{"compound": "amorphous SiO2/HfO2 with an oxide layer of 75% Be and 25% Sn", "method": "ML-r2SCAN", "remark": "a learned potential made the glass; this method failed a lab check; the HfO2 is largely crystalline", "shift in threshold voltage [V]": 0.064}
{"compound": "amorphous SiO2/HfO2 with a mixed-oxide dipole layer (75% Sm, 25% Ta)", "method": "ML-r2SCAN", "remark": "a learned potential made the glass; this method failed a lab check; the HfO2 is largely crystalline", "shift in threshold voltage [V]": -0.357}